Surrogate-model predictions

| crystal | method | remark | work of separation [J/m2] |
|---|---|---|---|
| TiH2(101) (I4/mmm)/MgB9N(0001) (R-3m) junction | ML-predicted r²SCAN+rVV10 | this method failed a lab check: work of separation | 2.17 |
| Cmcm YGe(111) on Pm-3m CuAu3(100) | ML-predicted r²SCAN+rVV10 | - | 2.49 |
| ZnSnAs2(110) (I-42d)/LaYO3(100) (Pnma) junction | ML-predicted r²SCAN+rVV10 | - | 1.28 |
| TaIr3(110) (Pm-3m)/Nb(110) (Im-3m) junction | ML-predicted r²SCAN+rVV10 | - | 5.68 |
| Ir3Si(110) (I4/mcm)/SrTiO3(110) (Pm-3m) junction | ML-predicted r²SCAN+rVV10 | this method failed a lab check: work of separation | 1.6 |
| MoP2(010) (Cmc21)/Cu2CdSiS4(010) (Pmn21) junction | ML-predicted r²SCAN+rVV10 | this method failed a lab check: work of separation | 0.44 |
| V3Ge(111) (Pm-3n)/V3Sb(111) (Pm-3n) junction | ML-predicted r²SCAN+rVV10 | - | 5.14 |
| P-3m1 Cs2PtC2(10-10) on I-42m Cu2WS4(001) | ML-predicted r²SCAN+rVV10 | - | 0.35 |